Learned estimates of DFT results for possibly hypothetical materials (not first-principles results)

[an ML model of a dielectric-dependent hybrid+SOC] junction between lanthanum scandate and Ba0.5Sr0.5Sn0.25Ti0.75O3 on a (001) Ba0.5Sr0.5Sn0.25Ge0.75O3 substrate (remark: this method failed a lab check): conduction-band edge of Ba0.5Sr0.5Sn0.25Ti0.75O3 above that of LaScO3 = -2.61 eV
[ML-r2SCAN+rVV10] Ir(111) on Sc2Si2O7(111) (thortveitite structure) (remark: this method failed a lab check): work of interfacial separation per unit area = 1.01 J/m2